Estimates for ideal, clean interfaces

## TmAu (110)/Ba2BiSbO6 (11-20) stack
estimated r²SCAN+rVV10 results
remark: this method failed a lab check: work of separation
work of separation: 2.49 J/m²

## PbSe (100)/PbS (111) stack
estimated r²SCAN+rVV10 results
work of separation: 0.29 J/m²

## Pmmn Cu3Al(100) on Fddd TiSi2(111)
estimated r²SCAN+rVV10 results
work of separation: 2.5 J/m²

## LaZn (111)/V6C5 (0001) stack
estimated r²SCAN+rVV10 results
work of separation: 3.25 J/m²

## Zn (0001)/Sr3Ti2O7 (001) stack
estimated r²SCAN+rVV10 results
remark: this method failed a lab check: work of separation
work of separation: 0.77 J/m²

## Y2C (10-14)/ScSi (001) stack
estimated r²SCAN+rVV10 results
work of separation: 1.89 J/m²

## Fm-3m PaN(100) on Fm-3m Au(111)
estimated r²SCAN+rVV10 results
work of separation: 2.62 J/m²

## YB12 (100)/Bi2GeTe4 (0001) stack
estimated r²SCAN+rVV10 results
remark: this method failed a lab check: work of separation
work of separation: 0.59 J/m²

## interface between Ni (001) and TiSi (210)
estimated r²SCAN+rVV10 results
remark: this method has passed no lab check, and failed one on pairs that react
work of separation: 4.59 J/m²

## Pm-3n Mo3Si(110) on Fd-3m YNi2(110)
estimated r²SCAN+rVV10 results
work of separation: 5.2 J/m²

## Fm-3m Cu(100) on P-3m1 SiTe2(0001)
estimated r²SCAN+rVV10 results
work of separation: 1.65 J/m²

## Al (100)/CaI2 (0001) stack
estimated r²SCAN+rVV10 results
remark: this method failed a lab check: work of separation
work of separation: 0.23 J/m²

## PbS (110)/AgGaS2 (101) stack
estimated r²SCAN+rVV10 results
work of separation: 0.74 J/m²

## Pnma BiF3(101) on I41/a BaMoO4(112)
estimated r²SCAN+rVV10 results
work of separation: 0.81 J/m²

## Fd-3m LaRh2(100) on Pnma IrGe(001)
estimated r²SCAN+rVV10 results
work of separation: 3.44 J/m²

## Rh (100)/SrF2 (110) stack
estimated r²SCAN+rVV10 results
remark: this method failed a lab check: work of separation
work of separation: 0.59 J/m²

## Pt2Si3 (10-10)/YGe3 (010) stack
estimated r²SCAN+rVV10 results
work of separation: 2.56 J/m²

## interface between V (110) and KBr (110)
estimated r²SCAN+rVV10 results
remark: this method failed a lab check: a work of adhesion's change between two substrates
work of separation: 0.56 J/m²

## Pt (111)/CaZrO3 (100) stack
estimated r²SCAN+rVV10 results
remark: this method failed a lab check: work of separation
work of separation: 1.69 J/m²

## TiRu (111)/K2Se3 (110) stack
estimated r²SCAN+rVV10 results
remark: this method failed a lab check: work of separation
work of separation: 2.58 J/m²

## interface between Sb (0001) and NbO (110)
estimated r²SCAN+rVV10 results
remark: this method has passed no lab check, and failed one on pairs that react
work of separation: 1.8 J/m²

## Cu (111)/ThIr5 (0001) stack
estimated r²SCAN+rVV10 results
work of separation: 4.14 J/m²

## Ni3Sn4 (100)/AlInP2 (001) [zincblende (100)] stack
estimated r²SCAN+rVV10 results
remark: this method failed a lab check: work of separation
work of separation: 2.07 J/m²

## Ti2AlN (10-10)/TaC (100) stack
estimated r²SCAN+rVV10 results
work of separation: 1.65 J/m²